Surrogate-model predictions

Within ML-estimated HSE06, C at an O site paired with a F atom at an interstitial site in zircon, ZrSiO4 (remark: shallow levels aren't counted) is found to have a +1/0 level relative to the VBM of 3.45 eV.
A single Zn atom replacing Al adjacent to one Ag atom in place of a host Al atom in θ-Al2O3 was studied in surrogate HSE06 (remark: shallow levels aren't counted), where its thermodynamic charge transition level (-2/-3) from the valence band equals 3.03 eV.
Within ML-predicted HSE06, the Ta-on-W substitution as a nearest neighbour of one Sr atom in place of a host W atom in 2H-WS2 (space group P63/mmc) (remark: shallow levels aren't counted) is found to have a 0/-1 ionization level above the VBM of 0.26 eV.
W at a site normally held by In paired with the Na_In substitutional defect at nearest-neighbour distance in zinc-blende InP was studied in ML-estimated HSE06 (remark: shallow levels aren't counted), where its thermodynamic charge transition level (0/-1) from the valence band equals 1.22 eV.
I on Si's site next to interstitial N in diamond cubic Si (space group Fd-3m) was studied in ML-predicted HSE06 (remark: shallow levels aren't counted), where its +2/+1 level relative to the VBM equals 0.89 eV.
Within estimated HSE06, a complex of a Ni atom at an interstitial site and an extra, interstitial O atom in HfO2 (space group Pca21) (remark: shallow levels aren't counted) is found to have a +3/+2 thermodynamic level (from VBM) of 1.06 eV.
The C_O-Zn_Ti complex in anatase TiO2 (space group I41/amd) was studied in ML-HSE06 (remark: shallow levels aren't counted), where its thermodynamic +4/+2 level above the valence band equals 2.66 eV.
Within surrogate HSE06, chlorine replacing a carbon atom next to chlorine replacing a carbon atom in 4H-SiC (remark: shallow levels aren't counted) is found to have a ε(-1/-2) referenced to the valence band edge of 3.11 eV.
Within ML-HSE06, the 1NN complex of Y occupying one Al site with a single P atom replacing N in wurtzite AlN (remark: shallow levels aren't counted) is found to have a position of the +5/+4 level above the VBM of 0.01 eV.
The Mo_Zr-Be_i complex in m-ZrO2 was studied in estimated HSE06 (remark: shallow levels aren't counted), where its transition level above valence band (+3/+2) equals 2.76 eV.
Within ML-estimated HSE06, the Li_In-Mg_Ga complex in InGaZnO4 (space group P2/m) (an ordered alloy) (remark: shallow levels aren't counted) is found to have a transition level above valence band (-1/-2) of 1.06 eV.